NiPSe [Pbcn] by ML-DFT-r2SCAN -> shear modulus 35.2 GPa